Calculated results with some random noise added

Q: What does approximate HSE06 give for Mg on Al's site next to O on N's site in wurtzite AlN (P63mc)?
A: The binding energy (positive if they attract) (Mg_Al(-1) + O_N(+1) → Mg_Al–O_N(0)) is 0.91 eV.

Task: estimate the approximate HSE06 result for the C_Al substitutional defect adjacent to an empty O lattice site in α-Al2O3 (remark: C_Al–v_O(-4) can rearrange into a lower defect; C_Al–v_O(-4) may not be converged; C_Al–v_O can rearrange into a lower defect; the host may rearrange around C_Al–v_O(-4); the host may rearrange around C_Al(-3)).
Answer: complex binding energy, C_Al(-3) + v_O(-1) → C_Al–v_O(-4) 2.85 eV

Task: estimate the approximate HSE06 result for Al on Zr's site next to Cl on O's site in monoclinic ZrO2.
Answer: fixed-charge binding energy (q = -1) 1.53 eV

Task: estimate the approximate HSE06 result for Mg on Ga's site next to a vacancy of N in wurtzite GaN.
Answer: neutral-state association energy 3.4 eV

Task: estimate the approximate HSE06 result for As on Si's site next to a vacancy of O in α-quartz SiO2 (remark: the host may rearrange around As_Si–v_O(+1)).
Answer: binding energy (positive if they attract) (As_Si(+1) + v_O(0) → As_Si–v_O(+1)) 2.96 eV

Q: What does approximate HSE06 give for N on Ge's site next to interstitial H in diamond-cubic Ge (Fd-3m)?
A: The pair binding energy (N_Ge(-1) + H_i(+1) → N_Ge–H_i(0)) is 2.31 eV.

Q: What does approximate HSE06 give for a nearest-neighbor pair of S replacing a C atom and B in place of one C atom in 4H-SiC (P63mc)?
A: The binding energy (positive if they attract) (B_C(-1) + S_C(+2) → B_C–S_C(+1)) is 0.9 eV.

Task: estimate the approximate HSE06 result for Cd substituting for In next to Si occupying one In site in zinc-blende InP (F-43m).
Answer: fixed-charge binding energy (q = 0) 0.53 eV

Task: estimate the approximate HSE06 result for S in place of one As atom paired with the As vacancy in CuAu-I ordered InGaAs2 (P-4m2) (an ordered alloy).
Answer: binding energy (attraction positive) for S_As(+1) + v_As(+1) + 2 e⁻ → S_As–v_As(0) -0.09 eV

Task: estimate the approximate HSE06 result for Lu on Hf's site next to Sn on Hf's site in monoclinic HfO2.
Answer: binding energy associated with Lu_Hf(-1) + Sn_Hf(-2) → Lu_Hf–Sn_Hf(-3) -0.45 eV

Task: estimate the approximate HSE06 result for a nearest-neighbor pair of a missing O atom and N at an O site in rock-salt MgO.
Answer: binding energy of the pair in charge state +1 1.4 eV

Q: What does approximate HSE06 give for a complex of Ge substituting for Si and a V_N vacancy in β-Si3N4 (P63/m)?
A: The binding energy in the neutral charge state is 1.66 eV.

Task: estimate the approximate HSE06 result for C on B's site next to S on N's site in BN (F-43m) (remark: C_B–S_N can rearrange into a lower defect).
Answer: binding energy when E_F lies at mid-gap -0.46 eV

Q: What does approximate HSE06 give for As replacing a Si atom paired with interstitial Cl in silicon?
A: The binding energy (positive if they attract) (between neutral defects) is 0.92 eV.

Task: estimate the approximate HSE06 result for the 1NN complex of a vacancy on the As sublattice with the Be-on-Al substitution in zinc-blende AlAs (F-43m).
Answer: binding energy (attraction positive) for Be_Al(-1) + v_As(+3) → Be_Al–v_As(+2) 1.67 eV

Q: What does approximate HSE06 give for As on Ga's site next to Mg on Ga's site in zinc-blende GaAs (F-43m)?
A: The binding energy (Fermi level at the valence band's top) is 0.67 eV.